{"compound": "Rh4SiB", "space_group": "Pnma", "method": "ML-r2SCAN", "heat of formation [eV/atom]": -0.52}
{"compound": "Ti6NbNi5", "space_group": "Immm", "method": "ML-r2SCAN", "ωp [eV]": 2.89}